Estimated by a model fitted to DFT

Task: estimate the estimated r²SCAN+rVV10 result for F-43m LiZnN(110) on Pnma LaInO3(100).
Answer: interfacial work of separation 1.4 J/m²

Task: estimate the estimated r²SCAN+rVV10 result for the B-terminated aluminium diboride-structured NbB2(0001)–Re(0001) interface (remark: this method has passed no lab check, and failed one on pairs that react).
Answer: interfacial work of separation 5.03 J/m²

Q: What does estimated r²SCAN+rVV10 give for Pnma TiSi(001) on Cmcm YGe(010)?
A: The interfacial work of separation is 2.06 J/m².

Q: What does estimated r²SCAN+rVV10 give for hexagonal Co(10-11) on a bcc Na(111) substrate?
A: The interfacial work of separation is 1.49 J/m².

Q: What does estimated r²SCAN+rVV10 give for the N-terminated δ-MoN-structured MoN(11−20)–Zr(0001) interface (remark: this method has passed no lab check, and failed one on pairs that react)?
A: The interfacial work of separation is 4.43 J/m².

Q: What does estimated r²SCAN+rVV10 give for P4/mmm NbIr(100) on P-3m1 Ni2In3(10-10)?
A: The interfacial work of separation is 3.48 J/m².

Task: estimate the estimated r²SCAN+rVV10 result for P6/mmm HfB2(10-11) on P6422 TaSi2(10-10).
Answer: interfacial work of separation 3.22 J/m²

Q: What does estimated r²SCAN+rVV10 give for tetragonal Hf2Ge(112) on a tetragonal Zr2Ni(110) substrate?
A: The interfacial work of separation is 4.21 J/m².

Q: What does estimated r²SCAN+rVV10 give for hexagonal WN(10-10) on an orthorhombic IrGe(001) substrate?
A: The interfacial work of separation is 1.47 J/m².

Q: What does estimated r²SCAN+rVV10 give for Pm-3m YAg(111) on Pm-3m TmTl(111)?
A: The interfacial work of separation is 2.65 J/m².

Q: What does estimated r²SCAN+rVV10 give for cubic Pd3Sn(111) on a cubic AcH2(111) substrate?
A: The interfacial work of separation is 2.22 J/m².

Task: estimate the estimated r²SCAN+rVV10 result for P41212 SiO2(100) on P21/m TiS3(10-1).
Answer: interfacial work of separation 1.32 J/m²

Q: What does estimated r²SCAN+rVV10 give for W(110) on O-ended PtCoO2(0001) (delafossite structure) (remark: this method has passed no lab check, and failed one on pairs that react)?
A: The interfacial work of separation is 4.21 J/m².

Task: estimate the estimated r²SCAN+rVV10 result for antifluorite Rh2P(110) on a rhombohedral BaTiO3(11-20) substrate (remark: this method failed a lab check: work of separation).
Answer: interfacial work of separation 1.22 J/m²

Task: estimate the estimated r²SCAN+rVV10 result for fcc Pt(100) on a tetragonal SrGa4(112) substrate.
Answer: interfacial work of separation 3.9 J/m²

Task: estimate the estimated r²SCAN+rVV10 result for cubic InAs(100) on a brownmillerite Ba2In2O5(100) substrate.
Answer: interfacial work of separation 2.75 J/m²